Rough figures, taken from calculations and perturbed at random

formula & symmetry & case & theory & result \\
\hline
SiC & P63mc & Fe migration by the interstitial mechanism, 4H, charge 0, unpaired electrons: 2 & approximate HSE06 & barrier to migration along the (0 0 1) plane 1.9 eV \\
β-gallium(III) oxide & - & Sn–F complex (Sn_Ga–F_O) & approximate HSE06 & complex binding energy for neutral pair from neutral constituents (energy released on pairing) 0.25 eV \\
hafnia (HfO2) & Pca2_1, orthorhombic & Zr–Ti complex (Zr_Hf–Ti_Hf) & approximate HSE06 & (+1/0) donor level above the valence band 0.83 eV \\
zinc-blende boron nitride & - & interstitial Ag diffusion, q=+1 & approximate r2SCAN & three-dimensional migration energy 1.46 eV \\